Compound & Symmetry & System & Method & Remark & Result \\
\hline
monoclinic C18H8N2 & P21/c, no. 14 & temperature: 300 & ML-r2SCAN & - & isotopically pure average lattice thermal conductivity at room temperature (r2SCAN, BTE) 2.71 W/m-K \\
trigonal Cu4Ca2HI4Br & P-3m1, no. 164 & - & ML-HSEsol & - & enthalpy of formation -0.84 eV/atom \\
a-Si–As–Sb–Te (13 at.% Si, 26 at.% As, 10 at.% Sb and 51 at.% Te) & - & - & ML-r2SCAN+rVV10 & a learned potential made the glass & mass density ρ_m 5.07 g cm⁻³ \\
a-SiLaAlYOx (Si:La:Al:Y = 63:17:15:5) & - & - & ML-r2SCAN+rVV10 & a learned potential made the glass & tensile modulus 74 GPa \\
Zn2Si2AsP3 & C2 & Al on Si's site & ML-r2SCAN with HSE06 band edges & further charges may be stable & transition level ε(0/−) measured from the VBM 0.02 eV \\
Na(110) bonded to GaPO4(01−12) & - & - & ML-r2SCAN+rVV10 with HSE06 band edges & - & n-type Schottky barrier height 1.69 eV \\
amorphous Al2O3 with a Ta3Sc overlayer & - & - & ML-r2SCAN & a learned potential made the glass & unrelaxed W_ad 3.73 J/m2 \\
a-Ge–Si–As–Se (7 at.% Ge, 8 at.% Si, 39 at.% As and 46 at.% Se) & - & - & ML-r2SCAN+rVV10 & a learned potential made the glass & tensile modulus 17.3 GPa \\
Ca6La5Al23Ru & P4mm & - & ML-r2SCAN & - & plasma frequency 2.47 eV \\
orthorhombic Sc2Ge2Pd3Rh3 & Immm, no. 71 & - & ML-r2SCAN & - & enthalpy of formation -0.77 eV/atom \\
rhombohedral Al3Pt2 & R-3, no. 148 & - & ML-r2SCAN & - & elastic shear modulus 71 GPa \\
ZrHf2C2 & Immm & (010) surface & ML-r2SCAN & - & WF 3.49 eV \\